According to ML-HSE06, ReY₃La₃O₁₂ [R-3] has a predicted band gap of 1.69 eV.
At the ML-HSE06 level, W₇PbS₈O₃₂ [P1] shows a predicted band gap of 1.18 eV.
At the ML-HSE06 level, Ca3In2GaAs3S3 [Pmm2] shows a predicted band gap of 1.23 eV.
At the ML-HSE06 level, Rb2AgNbSe4 [P-1] shows a predicted band gap of 2.50 eV.
At the ML-HSE06+D3 level, In₂Y₄Se₉ [P-3c1] shows a predicted band gap of 1.90 eV.
According to ML-HSE06, Ag₃SbO₄ [R3c] has a predicted band gap of 1.01 eV.
According to ML-GW (G₀W₀@HSE06), C₁₅H₂₂N₂ [P-1] has a predicted band gap of 5.95 eV.
According to ML-HSE06, GdH₃₁C₁₈Cl₂O₁₃ [P1] has a predicted band gap of 5.15 eV.
According to ML-HSE06, Sn₂InBa₃O₉ [P-3m1] has a predicted band gap of 0.00 eV.
At the ML-HSE06 level, CsKGeI2Br2 [Pm] shows a predicted band gap of 2.10 eV.
According to ML-HSE06, In2TaCl6 [P21/c] has a predicted band gap of 1.30 eV.
At the ML-evGW0 level, LiAlSe₂ (lithium aluminum selenide) [I-42d] shows a predicted band gap of 5.05 eV.
According to ML-DD-RSH-CAM with spin-orbit coupling, Nb₃Ti₅Ta₂La₅O₃₀ [P-1] has a predicted band gap of 5.06 eV.
At the ML-HSE06 level, Hf3Mg3InGa2Se9 [Pm] shows a predicted band gap of 0.00 eV.
According to ML-HSE06, Na₄P₂Se₆ [C2/m] has a predicted band gap of 2.78 eV.
According to ML-HSE06, Au₃AgLa₃CaO₈ [Cm] has a predicted band gap of 2.37 eV.
At the ML-HSE06 level, TiCoTeSe [P63/mmc] shows a predicted band gap of 0.00 eV.
According to ML-HSE06, LiF (lithium fluoride) [Fm-3m] has a predicted band gap of 10.63 eV.
At the ML-HSE06 level, TaV5Si3N2 [P63/mcm] shows a predicted band gap of 0.00 eV.
At the ML-DD-r2SCANH with spin-orbit coupling level, RbSi₂P₃ [P4/mmm] shows a predicted band gap of 1.49 eV.
At the ML-HSEsol level, SnZn₇Mg₈Te₄Se₁₂ [P1] shows a predicted band gap of 1.75 eV.
According to ML-G0W0 with spin-orbit coupling, CsZr2Sb3O12 [R-3c] has a predicted band gap of 5.97 eV.
At the ML-HSE06 level, K2MgBr4 [Pbam] shows a predicted band gap of 5.12 eV.
According to ML-HSE06, Ba₂CdSrH₈ [P-3] has a predicted band gap of 3.30 eV.
At the ML-HSE06 level, WLuB₄ [Pbam] shows a predicted band gap of 0.29 eV.
According to ML-HSE06, AgTlTe₂ [Pm-3n] has a predicted band gap of 0.00 eV.
According to ML-HSE06, Rb2ThNaS4 [P1] has a predicted band gap of 2.85 eV.
At the ML-HSE06 level, Ge₇TiO₁₆ [Pmmm] shows a predicted band gap of 3.62 eV.
According to ML-HSE06, Be8SiC5 [I-4m2] has a predicted band gap of 1.65 eV.
At the ML model of an optimally tuned hybrid level, Al₃ScP₄ [Pmn2₁] shows a predicted band gap of 2.65 eV.
According to ML-G0W0 with spin-orbit coupling, YNa₄P₂ [I-42d] has a predicted band gap of 0.88 eV.
At the ML-HSE06 level, NaC₆O₂Br₄ [P2₁/c] shows a predicted band gap of 1.39 eV.